NaLaS$_2$ in R-3m was studied in ML-r2SCAN, where its electronic polarisability equals 14 Å³ per formula unit.
Ra$_4$FeCoW$_2$O$_{12}$ in C2/m was studied in ML-HSE06, where its electronic polarisability equals 37 Å³ per formula unit.
Within ML-HSE06, ZnMg$_3$O$_4$ in I-42m is found to have an electronic polarisability of 9 Å³ per formula unit.
Rh$_3$Bi$_5$O$_{12}$ in I-43m was studied in ML-HSE06, where its electronic polarisability equals 50 Å³ per formula unit.